Q: What does ML-r2SCAN+rVV10 give for a bcc V (100)/orthorhombic Pd7Se4 (010) junction (remark: this method failed a lab check)?
A: The W_sep is 4.4 J/m2.

Task: estimate the ML-r2SCAN+rVV10 result for a trigonal Cs2PtC2 (10-10)/tetragonal AgAlSe2 (110) junction, coincidence cell 3 (remark: this method failed a lab check).
Answer: W_sep 0.3 J/m2

Task: estimate the ML-r2SCAN+rVV10 result for R-3m GeSb2Te4(0001) on I41/amd Sn(110) (remark: this method failed a lab check).
Answer: W_sep 0.5 J/m2

Q: What does ML-r2SCAN+rVV10 give for an α-Al (110)/tetragonal CdZnTe2 (100) [zincblende (110)] junction (remark: this method failed a lab check)?
A: The W_sep is 0.6 J/m2.

Task: estimate the ML-r2SCAN+rVV10 result for a cubic PbTiO3 (110)/cubic KCl (110) junction, coincidence cell 3 (remark: this method failed a lab check).
Answer: W_sep 0.7 J/m2

Q: What does ML-r2SCAN+rVV10 give for a fluorite-type PtIn2 (111)/tetragonal BaHfN2 (001) junction (remark: this method failed a lab check)?
A: The W_sep is 1.0 J/m2.

Q: What does ML-r2SCAN+rVV10 give for a cubic BaO (100)/rhombohedral InF3 (0001) junction (remark: this method failed a lab check)?
A: The W_sep is 0.8 J/m2.

Task: estimate the ML-r2SCAN+rVV10 result for a tetragonal HfO2 (001)/half-Heusler YPtSb (110) junction, coincidence cell 2 (remark: this method failed a lab check).
Answer: W_sep 1.3 J/m2

Q: What does ML-r2SCAN+rVV10 give for an orthorhombic TiSi (210)/antifluorite Ir2P (100) junction, coincidence cell 2 (remark: this method failed a lab check)?
A: The W_sep is 5.0 J/m2.

Q: What does ML-r2SCAN+rVV10 give for a face-centered cubic Ag (100)/rhombohedral RbTbS2 (10-14) junction (remark: this method failed a lab check)?
A: The W_sep is 0.8 J/m2.

Task: estimate the ML-r2SCAN+rVV10 result for Amm2 BaTiO3(100) on Pnma GdGaO3(001) (remark: this method failed a lab check).
Answer: W_sep 2.1 J/m2

Task: estimate the ML-r2SCAN+rVV10 result for a rhombohedral Ni3Se2 (10-11)/η′-Cu6Sn5 (001) junction (remark: this method failed a lab check).
Answer: W_sep 1.3 J/m2

Task: estimate the ML-r2SCAN+rVV10 result for a hexagonal Ta4AlC3 (0001)/orthorhombic V2MoO8 (010) junction (remark: this method failed a lab check).
Answer: W_sep 4.0 J/m2

Q: What does ML-r2SCAN+rVV10 give for Pm-3m MgPd(110) on I-42d CuAlS2(101), fit 2 (remark: this method failed a lab check)?
A: The W_sep is 1.3 J/m2.

Q: What does ML-r2SCAN+rVV10 give for a tetragonal CoPt (001)/hexagonal WSe2 (0001) junction (remark: this method failed a lab check)?
A: The W_sep is 1.1 J/m2.

Task: estimate the ML-r2SCAN+rVV10 result for a hexagonal Zr (10-11)/zinc-blende ZnTe (110) junction (remark: this method failed a lab check).
Answer: W_sep 2.0 J/m2

Q: What does ML-r2SCAN+rVV10 give for a rhombohedral LiTaO3 (11-20)/L-Mg2NF (001) junction (remark: this method failed a lab check)?
A: The W_sep is 1.6 J/m2.

Task: estimate the ML-r2SCAN+rVV10 result for Pm-3n Mo3Si(100) on P63/mmc La(0001) (remark: this method failed a lab check).
Answer: W_sep 3.1 J/m2

Q: What does ML-r2SCAN+rVV10 give for a hexagonal Zr (0001)/orthorhombic GeF2 (101) junction (remark: this method failed a lab check)?
A: The W_sep is 3.2 J/m2.

Task: estimate the ML-r2SCAN+rVV10 result for a fcc Ac (100)/perovskite LaRhO3 (001) junction, coincidence cell 3 (remark: this method failed a lab check).
Answer: W_sep 4.1 J/m2

Task: estimate the ML-r2SCAN+rVV10 result for P63/mmc TaS2(0001) on Pnma NiGe(111) (remark: this method failed a lab check).
Answer: W_sep 1.4 J/m2

Task: estimate the ML-r2SCAN+rVV10 result for a columbite CaNb2O6 (100)/hexagonal WC (10-10) junction (remark: this method failed a lab check).
Answer: W_sep 0.6 J/m2

Task: estimate the ML-r2SCAN+rVV10 result for a cubic YNiBi (110)/cubic TbNiSb (110) junction (remark: this method failed a lab check).
Answer: W_sep 2.5 J/m2

Task: estimate the ML-r2SCAN+rVV10 result for Pm-3m RuAl(110) on Pbca PdS2(001) (remark: this method failed a lab check).
Answer: W_sep 1.9 J/m2